Compound  Theory  Remark  Shift in threshold voltage [V]
amorphous SiO₂/HfO₂ interface modified by an oxide layer of 50 at.% Dy and 50 at.% Y on a cation basis  ML-DFT-r2SCAN  a learned potential made the glass; this method failed a lab check; the HfO2 is largely crystalline  -0.39
amorphous SiO2/HfO2 with an oxide layer of 50% Ba and 50% Bi  ML-DFT-r2SCAN  a learned potential made the glass; this method failed a lab check; the HfO2 is largely crystalline  -1.16
amorphous SiO₂/HfO₂ interface modified by an oxide layer of 75 at.% Ce and 25 at.% Sn on a cation basis  ML-DFT-r2SCAN  a learned potential made the glass; this method failed a lab check; the HfO2 is largely crystalline  -0.42
amorphous SiO2/HfO2 with an oxide layer of 50% In and 50% Sn  ML-DFT-r2SCAN  a learned potential made the glass; this method failed a lab check; the HfO2 is largely crystalline  -0.08
amorphous SiO₂/HfO₂ interface modified by an oxide layer of 75 at.% Be and 25 at.% La on a cation basis  ML-DFT-r2SCAN  a learned potential made the glass; this method failed a lab check; the HfO2 is largely crystalline  -0.17
amorphous SiO₂/HfO₂ interface modified by an oxide layer of 75 at.% Ba and 25 at.% La on a cation basis  ML-DFT-r2SCAN  a learned potential made the glass; this method failed a lab check; the HfO2 is largely crystalline  -1.21
stack with Ho oxide between amorphous SiO₂ and amorphous HfO₂  ML-DFT-r2SCAN  a learned potential made the glass; this method failed a lab check; the HfO2 is largely crystalline  -0.34
amorphous SiO2/HfO2 with an oxide layer of 75% La and 25% Pa  ML-DFT-r2SCAN  a learned potential made the glass; this method failed a lab check; the HfO2 is largely crystalline  -0.47
amorphous SiO₂/HfO₂ interface modified by an oxide layer of 75 at.% Na and 25 at.% Ge on a cation basis  ML-DFT-r2SCAN  a learned potential made the glass; this method failed a lab check; the HfO2 is largely crystalline  -1.22
amorphous SiO2/HfO2 with an oxide layer of Zr, at 3.6×10¹⁴ cations/cm²  ML-DFT-r2SCAN  a learned potential made the glass; this method failed a lab check; the HfO2 is largely crystalline  -0.09
stack with Zr oxide between amorphous SiO₂ and amorphous HfO₂  ML-DFT-r2SCAN  a learned potential made the glass; this method failed a lab check; the HfO2 is largely crystalline  -0.09
amorphous SiO₂/HfO₂ interface modified by an oxide layer of 75 at.% Lu and 25 at.% Ti on a cation basis  ML-DFT-r2SCAN  a learned potential made the glass; this method failed a lab check; the HfO2 is largely crystalline  -0.15